Estimated by a model fitted to DFT

Within ML-predicted r²SCAN+rVV10, cubic FeSi(110) grown on cubic YNiSb(110) is found to have a W_sep of 3 J/m2. Within ML-predicted r²SCAN+rVV10, tetragonal Pd4Se(100) grown on tetragonal Si3Ge(110) [diamond structure (100)] (remark: this method failed a lab check: work of separation) is found to have a W_sep of 3.9 J/m2. cubic CsPbF3(100) grown on orthorhombic Ge2ON2(110) was studied in ML-predicted r²SCAN+rVV10, where its W_sep equals 1 J/m2. cubic ZnTe(111)B grown on hexagonal CdSe(0001)A was studied in ML-predicted r²SCAN+rVV10, where its W_sep equals 1.3 J/m2. Within ML-predicted r²SCAN+rVV10, cubic NaCl(100) grown on cubic CeO2(111) is found to have a W_sep of 0.3 J/m2. Within ML-predicted r²SCAN+rVV10, Pb(111) on Li3PO4(110) (lithiophosphate structure) (remark: this method failed a lab check: a work of adhesion's change between two substrates) is found to have a W_sep of 0.3 J/m2. Within ML-predicted r²SCAN+rVV10, cubic YNi2(110) grown on cubic LuNiSb(110) (remark: this method failed a lab check: work of separation) is found to have a W_sep of 2.8 J/m2. Within ML-predicted r²SCAN+rVV10, cubic Fe(100) grown on cubic HfPdSn(100) (remark: this method failed a lab check: work of separation) is found to have a W_sep of 3.4 J/m2. cubic LiCl(100) grown on tetragonal SnO(001) was studied in ML-predicted r²SCAN+rVV10, where its W_sep equals 0.2 J/m2. Within ML-predicted r²SCAN+rVV10, cubic Nb(110) grown on cubic Ag2O(100) (remark: this method failed a lab check: work of separation) is found to have a W_sep of 5.1 J/m2. Within ML-predicted r²SCAN+rVV10, cubic Ca(100) grown on cubic MgO(100) (remark: this method failed a lab check: work of separation) is found to have a W_sep of 0.3 J/m2. Within ML-predicted r²SCAN+rVV10, P42/mnm Ti2N(110) on P-6m2 WC(10-10) is found to have a W_sep of 5 J/m2. Within ML-predicted r²SCAN+rVV10, tetragonal Hf5Te4(110) grown on rhombohedral Y2C(10-14) is found to have a W_sep of 2.1 J/m2. tetragonal NbP(103) grown on orthorhombic Ni3B(011) was studied in ML-predicted r²SCAN+rVV10, where its W_sep equals 3.9 J/m2. Within ML-predicted r²SCAN+rVV10, I4/mcm Ta2Ni(101) on P-6m2 MoC(11-20) is found to have a W_sep of 5.1 J/m2. Within ML-predicted r²SCAN+rVV10, cubic YAg(111) grown on trigonal Sc2C(10-10) is found to have a W_sep of 2 J/m2. Within ML-predicted r²SCAN+rVV10, cubic TbZn(100) grown on orthorhombic MgTi2O5(110) (remark: this method failed a lab check: work of separation) is found to have a W_sep of 2.6 J/m2. Fm-3m VN(100) on Fm-3m Co2MnSi(110) was studied in ML-predicted r²SCAN+rVV10, where its W_sep equals 2.4 J/m2. Within ML-predicted r²SCAN+rVV10, Pnma NiGe(011) on P63/mmc Zr3Al3C5(0001) is found to have a W_sep of 2.2 J/m2. Within ML-predicted r²SCAN+rVV10, tetragonal MgGeP2(100) grown on tetragonal LuVO4(110) is found to have a W_sep of 0.9 J/m2. Ni(001)/Zr-terminated SrZrO3(010) (orthorhombic perovskite structure) was studied in ML-predicted r²SCAN+rVV10 (remark: this method failed a lab check: a work of adhesion's change between two substrates), where its W_sep equals 1.8 J/m2. Within ML-predicted r²SCAN+rVV10, P63/mmc Re(0001) on P3121 IrGe4(10-10) is found to have a W_sep of 3.4 J/m2.